All values below are estimates from a machine-learned model of what the named method would give, not calculations or measurements. Some random noise has been added.

The work of adhesion (energy per area to part the interface into relaxed surfaces, leaving the impurity where the energy is lower) that ML-predicted r²SCAN+rVV10 assigns to the Nb (110)-on-BaF2 (110) interface carrying 6.7 atoms/nm² of O (remark: this method failed a lab check: a work of adhesion's change between two substrates) is about 0.6 J m⁻².
For In (101) in contact with TiN (110) across an interface containing a sheet density of 2.0e14 Cl atoms per cm² (remark: this method has passed no lab check, and failed one on pairs that react), the work of adhesion (energy per area to part the interface into relaxed surfaces, leaving the impurity where the energy is lower) at the ML-predicted r²SCAN+rVV10 level of theory is about 1.2 J m⁻².
System: RuAl (110) bonded to SrHfO3 (001) with Al impurities at 1.3e15 cm⁻² in between (remark: not checked against measurements); functional: ML-predicted r²SCAN; relaxed work of separation (impurity left on the energetically preferred surface): about 1.6 J m⁻².
Here the pair binding energy (neutral pair from neutral constituents, positive means attraction) for a nearest-neighbor Ni$_\text{i}$–F$_\text{i}$ pair in germanium is given by ML-predicted HSE06 as 0.7 eV.
Note on the Mn(i)–Ti(i) center in m-HfO2: Eb (neutral pair from neutral constituents, > 0 is attractive) with ML-predicted HSE06 is about 1.02 eV.
Going by ML-predicted HSE06, the binding energy (positive if they attract) (between neutral defects) for the tellurium–sulfur complex (Te(Si)–S(i)) in diamond cubic Si (#227) should be 1.1 eV.
According to ML-predicted r²SCAN, the segregation energy (dopant energy at the best interface site minus that inside the semiconductor) for the Ta_i defect at the plane of contact between ZrO1.71N0.19 and SiGe3 (001) (remark: an idealized interface; a learned potential made the glass) equals -2.93 eV.
Going by ML-predicted r²SCAN, the interface segregation energy for the P_Si substitutional defect at the interface of Y2In on SiGe (100) (remark: an idealized interface) should be about -1.89 eV.
Going by ML-predicted HSE06, the binding energy (positive if they attract) (between neutral defects) for the Na interstitial paired with the Al interstitial in α-Ge should be about 1.0 eV.
If you need the interfacial work of separation (both surfaces relaxed, impurity retained by the one that binds it more strongly) for the Au (001)/Ta2B (101) stack with 5.4e14 S atoms per square centimetre between the layers (remark: not checked against measurements), ML-predicted r²SCAN gives 0.82 J m⁻².
ML-predicted HSE06 | a defect pair of a Na substitutional and an O substitutional in Si | binding energy (positive if they attract) (between neutral defects) | 3.5 eV
The predicted relaxed work of separation (cost per unit area of detaching the film, with the impurity on the more favourable face) for the Cr (110)/tetragonal zirconia-type HfO2 (101) boundary decorated with 5.4 H atoms per square nanometre (remark: not checked against measurements), using ML-predicted r²SCAN, is 1.5 J m⁻².
In the case of W on Si's site next to interstitial Ta in zinc-blende SiGe (F-43m, an ordered alloy), the binding energy (positive if they attract) (between neutral defects) from ML-predicted HSE06 is 2.5 eV.
System: the W (110)/V-terminated V3Si (001) junction incorporating 8.0 atoms/nm² of Ti (remark: this method has passed no lab check, and failed one on pairs that react); functional: ML-predicted r²SCAN+rVV10; interfacial work of separation (both surfaces relaxed, impurity retained by the one that binds it more strongly): 5.5 J m⁻².
